Surrogate-model predictions for known or invented materials.

Heusler Ni₂ZrAl by ML-DFT (r2SCAN) => lowest bulk plasmon energy 15.7 eV
Ba₂Y₂AlZn₈Ge₆Pd [P3m1] by ML-DFT (r2SCAN) => lowest bulk plasmon energy 13.3 eV
PtTi2Mo [P4/mmm] by ML-DFT (r2SCAN) => lowest bulk plasmon energy 11.4 eV
La₃Lu₃Mg₂Zn₂ [Pm-3m] by ML-DFT (r2SCAN) => lowest bulk plasmon energy 11.4 eV
V₆SiAs₂Se₃ [C2/m] by ML-DFT (r2SCAN) => lowest bulk plasmon energy 20.4 eV
Ni₅CuAu₄ [P4/mmm] by ML-DFT (r2SCAN) => lowest bulk plasmon energy 17.1 eV
Tm₂Ni₂BiTe₂S₄ [R-3m] by ML-DFT (r2SCAN) => lowest bulk plasmon energy 17.7 eV
TiNbN2 [I41/amd] by ML-DFT (r2SCAN) => lowest bulk plasmon energy 7.0 eV
BaMn₂Zn₃ [P6/mmm] by ML-DFT (r2SCAN) => lowest bulk plasmon energy 11.1 eV
SrCaAl2Au2 [P42/mmc] by ML-DFT (r2SCAN) => lowest bulk plasmon energy 10.7 eV
SrZrSi₄ [Pbam] by ML-DFT (r2SCAN) => lowest bulk plasmon energy 15.5 eV
Hf₄CuC₂ [Cmcm] by ML-DFT (r2SCAN) => lowest bulk plasmon energy 18.4 eV
YMgAuGa [F-43m] by ML-DFT (r2SCAN) => lowest bulk plasmon energy 12.7 eV
Ca₃PdZn₃ [C2/m] by ML-DFT (r2SCAN) => lowest bulk plasmon energy 10.6 eV
InPAl [P3m1] by ML-DFT (r2SCAN) => lowest bulk plasmon energy 13.9 eV
TmCrC₂ [Amm2] by ML-DFT (r2SCAN) => lowest bulk plasmon energy 16.6 eV
Ti2Ga5 [P4/mbm] by ML-DFT (r2SCAN) => lowest bulk plasmon energy 15.5 eV
Cu₂InSe₃ [Cc] by ML-r2SCAN+rVV10 => lowest bulk plasmon energy 1.6 eV
NiGe₃ [Im-3] by ML-DFT (r2SCAN) => lowest bulk plasmon energy 17.6 eV
TiAgRuZn [Pmmm] by ML-DFT (r2SCAN) => lowest bulk plasmon energy 12.8 eV
BaZnAl₃ [Cm] by ML-DFT (r2SCAN) => lowest bulk plasmon energy 11.7 eV
Sc3InSe4 [R-3m] by ML-r2SCAN+rVV10 => lowest bulk plasmon energy 6.1 eV
Ba6Fe3SiSn9P3 [P3m1] by ML-DFT (r2SCAN) => lowest bulk plasmon energy 11.9 eV
Ti₂PdIr₂ [P4/nmm] by ML-DFT (r2SCAN) => lowest bulk plasmon energy 11.9 eV